Task: estimate the ML-r2SCAN+rVV10 with HSE06 band edges result for PbS(100) covered by Sr3P4(110).
Answer: valence band step from PbS to Sr3P4 -0.19 eV

Q: What does ML-r2SCAN+rVV10 with HSE06 band edges give for P21/c Sr2B2O5(001) on Fm-3m KH(100)?
A: The valence band step from KH to Sr2B2O5 is -1.38 eV.

Q: What does ML-r2SCAN+rVV10 with HSE06 band edges give for I-42m NiSi3P4(102) on P21/c As2Se3(010)?
A: The valence band step from As2Se3 to NiSi3P4 is 0.58 eV.

Task: estimate the ML-r2SCAN+rVV10 with HSE06 band edges result for ZnAl2Se4(100) covered by SiB3(010), fit 2.
Answer: valence band step from ZnAl2Se4 to SiB3 0.31 eV

Q: What does ML-r2SCAN+rVV10 with HSE06 band edges give for SrGd2O4(100) covered by RbCaF3(100) (remark: 4f levels left out)?
A: The valence band step from SrGd2O4 to RbCaF3 is -3.57 eV.

Task: estimate the ML-r2SCAN+rVV10 with HSE06 band edges result for Sr2NI(0001) covered by GdInO3(11-20) (remark: 4f levels left out).
Answer: valence band step from Sr2NI to GdInO3 -0.26 eV

Task: estimate the ML-r2SCAN+rVV10 with HSE06 band edges result for CdZnTe2(100) [zincblende (110)] covered by TiS2(0001).
Answer: valence band step from CdZnTe2 to TiS2 -0.33 eV

Q: What does ML-r2SCAN+rVV10 with HSE06 band edges give for Fddd Sc2Te3(001) on P42/mnm TiO2(101), fit 2?
A: The valence band step from TiO2 to Sc2Te3 is 3.01 eV.

Task: estimate the ML-r2SCAN+rVV10 with HSE06 band edges result for SrSe(100) covered by BeO(11-20).
Answer: valence band step from SrSe to BeO -3.36 eV

Q: What does ML-r2SCAN+rVV10 with HSE06 band edges give for ScAlN2(110) [wurtzite (10-10)] covered by La2O2Te(103)?
A: The valence band step from ScAlN2 to La2O2Te is 1.17 eV.

Q: What does ML-r2SCAN+rVV10 with HSE06 band edges give for Pm-3m KMgF3(100) on Pmn21 AgCd2GaS4(100)?
A: The valence band step from AgCd2GaS4 to KMgF3 is -3.59 eV.

Q: What does ML-r2SCAN+rVV10 with HSE06 band edges give for MoSe2(0001) covered by perovskite CaSnO3(001)?
A: The valence band step from MoSe2 to CaSnO3 is -2.19 eV.